Machine-learning estimates for materials that may not exist (not calculations).

Calculations on glassy Si0.44Ca0.33Al0.23O1.17N0.257 with ML-r2SCAN+rVV10 (remark: a learned potential made the glass) yield a Young's modulus of 97 GPa. With ML-r2SCAN+rVV10, we obtain for amorphous Ti41Au36La23 oxide (remark: a learned potential made the glass) a Young's modulus of 80 GPa. With ML-r2SCAN meta-GGA, we obtain for glassy Co19Al10Mo7Te64 (at.%) (remark: a learned potential made the glass; the modulus is about 15% above a fully relaxed glass's) a Young's modulus of 31.0 GPa. Calculations on glassy Hf82B8Se10 (at.%) with ML-r2SCAN+rVV10 (remark: a learned potential made the glass) yield a Young's modulus of 99 GPa. Calculations on glassy Y0.92Al0.08O1.286N0.143 with ML-r2SCAN+rVV10 (remark: a learned potential made the glass) yield a Young's modulus of 110 GPa. With ML-r2SCAN+rVV10, we obtain for amorphous Ga82Ni12Al6 oxynitride with 17% N (remark: a learned potential made the glass) a Young's modulus of 123 GPa. With ML-r2SCAN+rVV10, we obtain for glassy Ge3As18Se79 (at.%) (remark: a learned potential made the glass) a Young's modulus of 12.9 GPa. With ML-r2SCAN+rVV10, we obtain for glassy Ta25Ge25As34S16 (at.%) (remark: a learned potential made the glass) a Young's modulus of 69 GPa. Calculations on glassy Ir30C50H20 (at.%, 1.965 g/cc) with ML-r2SCAN+rVV10 (remark: a learned potential made the glass) yield a Young's modulus of 140 GPa. With ML-r2SCAN+rVV10, we obtain for glassy (HfO2)0.46(SiO2)0.31(MgO)0.23 (remark: a learned potential made the glass) a Young's modulus of 117 GPa. Calculations on melt-quenched amorphous Ti87Fe13 (at.%) with ML-r2SCAN meta-GGA (remark: a learned potential made the glass; the modulus is about 15% above a fully relaxed glass's) yield a Young's modulus of 89 GPa. With ML-r2SCAN meta-GGA, we obtain for glassy W50Ag17N33 (at.%) (remark: a learned potential made the glass; the modulus is about 15% above a fully relaxed glass's) a Young's modulus of 153 GPa.